Tb2La4Br9N3 (space group P-31m), neutral Va_N center, N-rich
functional: ML-r2SCAN meta-GGA
formation energy: 4.04 eV

Pt3Sn(111) on AlF3(11−20) (rhombohedral trifluoride structure)
functional: ML-r2SCAN+rVV10
remark: this method failed a lab check
work of separation: 0.27 J/m²

I4/mmm Sr2TiO4(001) on R-3m SmSI(0001)
functional: ML-r2SCAN+rVV10 with HSE06 band edges
remark: 4f levels left out
valence offset (film less substrate): 1.60 eV

melt-quenched amorphous Sn29.1Mg6.4O64.5
functional: ML-r2SCAN with HSE06's shift
remark: a learned potential made the glass; this method failed a lab check
estimated Tauc gap: 2.41 eV

CdCaSr4K6Br18 (space group P4mm)
functional: ML-r2SCAN+rVV10
formation energy: -2.09 eV per atom

Cmcm NaAlF4(010) on I-42d MgGeP2(100)
functional: ML-r2SCAN+rVV10 with HSE06 band edges
valence offset (film less substrate): -5.09 eV

K2La2PaS6 (potassium lanthanum protactinium sulfide) (space group C2/m)
functional: ML-r2SCAN+rVV10
estimated band gap: 0.72 eV

LiKGeF6 (space group P312)
functional: ML-r2SCAN+rVV10
estimated band gap: 7.26 eV